trigonal Rb4MgIn2Si8O22 in P-3
functional: ML-r2SCAN+rVV10
hole mass: 9.2 m_e

triclinic C12H12Cl4N2O2Pu in P-1
functional: ML-r2SCAN+rVV10
hole mass: 9.9 m_e